A fitted model's guesses.

1. amorphous Te$_{39}$Ge$_{37}$Se$_{20}$Si$_{4}$: ML-r2SCAN+D3 (remark: a learned potential made the glass) predicted gap without tail states 1.09 eV
2. amorphous La$_{0.37}$Si$_{0.35}$Sc$_{0.28}$ON$_{0.45}$: ML-HSE (remark: a learned potential made the glass) predicted gap with tail states 3.97 eV
3. amorphous Ga$_{0.71}$Sc$_{0.29}$O$_{0.95}$N$_{0.37}$: ML-HSE (remark: a learned potential made the glass) predicted gap with tail states 3.47 eV
4. amorphous Sb27As8Te53S12: ML-r2SCAN+D3 (remark: a learned potential made the glass) predicted gap without tail states 1.02 eV
5. amorphous Ga$_{2}$O$_{3}$-La$_{2}$O$_{3}$-Y$_{2}$O$_{3}$-TiO$_{2}$ (11.5 mol% La$_{2}$O$_{3}$, 9.6 mol% Y$_{2}$O$_{3}$ and 7.7 mol% TiO$_{2}$, balance Ga$_{2}$O$_{3}$): ML-HSE (remark: a learned potential made the glass) predicted gap with tail states 4.48 eV
6. amorphous La$_{2}$O$_{3}$-Ga$_{2}$O$_{3}$-TiO$_{2}$-Al$_{2}$O$_{3}$ (32.1 mol% Ga$_{2}$O$_{3}$, 21.4 mol% TiO$_{2}$ and 8 mol% Al$_{2}$O$_{3}$, balance La$_{2}$O$_{3}$): ML-HSE (remark: a learned potential made the glass) predicted gap with tail states 4.83 eV
7. amorphous Al62Sb38 oxynitride with 29% N: ML-r²SCAN (remark: a learned potential made the glass) predicted gap with tail states 2.33 eV
8. amorphous Se$_{69}$S$_{16}$Ge$_{15}$: ML-HSE (remark: a learned potential made the glass) predicted gap without tail states 2.45 eV